# Machine-learning estimates for known or invented materials (not calculations)

Within ML-r²SCAN, Mg$_{4}$Cu$_{12}$NiPt$_{12}$W$_{2}$ (space group Immm) is found to have an energy of formation of -0.33 eV/atom.
Li$_{4}$In$_{3}$Hf$_{3}$O$_{12}$Br (space group P-43n) was studied in ML-HSE06, where its electronic permittivity equals 3.32.
Within ML-r²SCAN, Cs2H2SiP4O14 (space group P-1) is found to have a predicted band gap of 6.26 eV.
The (10-10) surface plane of YCo$_{3}$Si$_{2}$ (space group P6/mmm) was studied in ML-r²SCAN, where its surface energy equals 2.32 J/m2.
Within ML-r²SCAN, the crystalline Be$_{3}$ZrN$_{4}$–amorphous HfSiO$_{4}$ interface, interfacial oxygen 2 nm⁻² (remark: a learned potential made the glass; this method failed a lab check) is found to have an effective work function of 4.18 eV.
Within ML-r²SCAN, the neutral V$_\text{Au}$ defect in Sr$_{2}$AuAl (space group Amm2) (Au-rich growth conditions) is found to have a defect formation energy of 1.99 eV.
Ag3 Ba2 Er1 (space group Fmmm, orthorhombic) was studied in ML-r²SCAN, where its energy of formation equals -0.19 eV/atom.
The La$_\text{O}$ defect in InBO$_{3}$ (space group R-3c) (growth conditions giving the lowest defect formation energy) was studied in ML-r2SCAN with HSE06 band edges (remark: further charges may be stable), where its formation energy with Fermi level in mid gap equals 4.74 eV.
Within ML-r²SCAN, YSc6GaO12 (space group P2/c) is found to have an electronic permittivity by r2SCAN of 4.26.
Within ML-r²SCAN, the (11-1) surface plane of Mg$_{6}$Sc$_{18}$Ti$_{10}$Fe$_{3}$Ru$_{8}$ (space group Cm) is found to have a work function of 3.28 eV.
hexagonal AuSn (10-10)/tetragonal SrWO$_{4}$ (001) was studied in ML-r2SCAN+rVV10 (remark: this method failed a lab check), where its work of separation equals 0.35 J/m².
Ca$_{5}$Gd$_{6}$O$_{14}$ (space group P2$_{1}$/c) was studied in ML-r²SCAN, where its mean lattice thermal conductivity with one isotope of each element at 300 K by the Boltzmann equation in r2SCAN equals 1.86 W/(m K).
Within ML-HSE06 + SOC, the Zn$_{0.0625}$Cd$_{0.9375}$S$_{0.0625}$Se$_{0.9375}$/In$_{0.625}$Al$_{0.375}$As$_{0.6875}$Sb$_{0.3125}$ heterojunction, coherently strained to (001)-oriented In$_{0.625}$Al$_{0.375}$P (remark: this method failed a lab check) is found to have a hole barrier from the first layer into the second of -1.15 eV.
Within ML-r2SCAN+rVV10, Cd(0001) on K-ended KMgF3(001) (cubic perovskite structure) (remark: this method failed a lab check) is found to have a work of separation of 0.27 J/m².
Within ML-HSE06, amorphous Sc54Si29Mg12Ti5 oxide (remark: a learned potential made the glass) is found to have a predicted gap with tail states of 4.96 eV.
non-crystalline Ga-O-N (N/(N+O) = 0.27) was studied in an ML model of a learned potential, where its density equals 4.41 g/cm³.
Within ML-HSE06 + SOC, the In$_{x}$Al$_{1-x}$P (x = 0.9375)/In$_{0.5}$Al$_{0.5}$As$_{0.6875}$P$_{0.3125}$ heterojunction, coherently strained to (001)-oriented Ga$_{0.75}$Al$_{0.25}$As (remark: this method failed a lab check) is found to have an electron barrier from the first layer into the second of 0.32 eV.
Within ML-r2SCAN+rVV10, rhombohedral Bi (0001)/CsCl-type HoMg (110) (remark: this method failed a lab check) is found to have a work of separation of 1.44 J/m².
Within ML-r2SCAN with HSE06 band edges, N on S's site in Cu2BeSiS4 (space group I-42m) (remark: further charges may be stable) is found to have a transition level above valence band (0/-1) of 0.63 eV.
Within ML-HSE06 + SOC, the In$_{0.375}$Ga$_{0.625}$As$_{0.5}$Sb$_{0.5}$/GaSb heterojunction, coherently strained to (110)-oriented In$_{0.375}$Al$_{0.625}$Sb (remark: this method failed a lab check) is found to have an electron barrier from the first layer into the second of 0.53 eV.
cubic PbS (111)/cubic Cu$_{3}$TaS$_{4}$ (110) was studied in ML-r2SCAN+rVV10 (remark: this method failed a lab check), where its work of separation equals 0.75 J/m².
PtTiMoRh (space group P4mm) was studied in ML-r²SCAN, where its energy of formation equals -0.58 eV/atom.
Within ML-r2SCAN+rVV10, SrTm2Ga2S6 (space group P-1) is found to have an energy of formation of -1.80 eV/atom.
Within ML-r2SCAN and PBEsol+U, Mg2V3SiClO8 (space group Pbcm) is found to have a static permittivity of 9.7.
Ga$_{2}$Rb$_{3}$NpO$_{6}$ (space group C2/m) was studied in ML-r²SCAN, where its hole mass equals 20.8 m_e.
BaCa$_{4}$Mg$_{4}$Ti$_{6}$C$_{9}$ (space group P-62m) was studied in ML-r²SCAN, where its shear modulus equals 41.6 GPa.
A dilute solid solution of nickel in face-centered cubic Au was studied in ML-r²SCAN, where its heat of solution from its element equals 0.54 eV.
Within ML-HSE06, Al1 La3 Mn1 S7 (space group P6$_3$, hexagonal) is found to have an electronic permittivity of 6.07.
CsRh(SO$_{4}$)$_{2}$ (space group P-1) was studied in ML-r²SCAN, where its hole mass equals 5.9 m_e.
Within ML-r2SCAN+rVV10 with HSE06 band edges, monolayer BiOI in contact with Pt (100) (remark: this method failed a lab check) is found to have an electron barrier of -0.25 eV.
Al3ZnP3O13 (space group I-4) (at 300 K) was studied in ML-r²SCAN, where its isotopically pure lattice thermal conductivity equals 2.63 W/(m K).
the interface between amorphous Al$_{0.5}$P$_{0.5}$O$_{1.22}$N$_{0.52}$ and monolayer WS$_{2}$ was studied in ML-r2SCAN with hybrid band edges (remark: a learned potential made the glass; this method failed a lab check), where its electron barrier equals 2.17 eV.